Estimated by a model fitted to DFT

ML-predicted HSE06 run on monoclinic ZrO2, N occupying one O site as a nearest neighbour of substitutional In on the Zr site (remark: shallow levels aren't counted) finished: position of the +3/+2 level above the VBM = 1.76 eV
ML-predicted HSE06 run on diamond, Cl at an interstitial site with B at a site normally held by C as its nearest neighbour finished: energy lowering upon pairing, B_C(-1) + Cl_i(+1) + h⁺ → B_C–Cl_i(+1) = 2.04 eV
ML-HSE06 run on tetragonal rutile SnO2, Ca_Sn-Zn_Sn complex (remark: shallow levels aren't counted) finished: ε(-1/-2) − E_V = 1.57 eV
ML-predicted r2SCAN run on SiC (P63mc), vacancy-mediated Sn diffusion, 4H, on Si's site, paired with a vacancy of Si, charge +2 finished: migration energy = 6.45 eV
estimated DFT-HSE06 run on quartz (silicon dioxide) (P3_221, no. 154), defect pair of a vanadium interstitial and a vanadium interstitial finished: binding energy (positive if they attract) (vanadium_i(0) + vanadium_i(+1) → vanadium_i–vanadium_i(+1)) = 1.4 eV
surrogate HSE06 run on β-Ga2O3 (C2/m), nearest-neighbor pair of W in place of one Ga atom and Se on the O site finished: pair binding energy (Se_O(0) + W_Ga(+3) → Se_O–W_Ga(+3)) = -0.04 eV
estimated HSE06 run on m-HfO2, Sc_Hf substitutional defect paired with a single Br atom replacing O at nearest-neighbour distance (remark: shallow levels aren't counted) finished: ε(+2/0) − E_V = 1.13 eV
estimated HSE06 run on bulk hexagonal BN, P on the B sublattice and the Sn_B substitutional defect on neighbouring sites finished: complex binding energy for total charge +3 = -1.77 eV
ML-HSE06 run on SiGe, ordered as zinc blende (the real alloy is random), first-neighbour pair formed by I occupying one Ge site and the Al-on-Si substitution finished: binding energy for Al_Si(-1) + I_Ge(+2) → Al_Si–I_Ge(+1) = 1.14 eV
ML-predicted HSE06 run on theta-Al2O3 (C2/m), Nb at a site normally held by Al adjacent to substitutional P on the O site (remark: shallow levels aren't counted) finished: transition level above valence band (+2/+1) = 1.45 eV
surrogate HSE06 run on bixbyite In2O3 (Ia-3), one S atom in place of a host O atom and an empty In lattice site side by side finished: complex binding energy for total charge +2 = 4.68 eV
surrogate HSE06 run on hafnon, HfSiO4, complex of Al at a site normally held by Hf and Se occupying one O site at nearest-neighbour separation (remark: shallow levels aren't counted) finished: +3/+2 level, VBM-referenced = 1.05 eV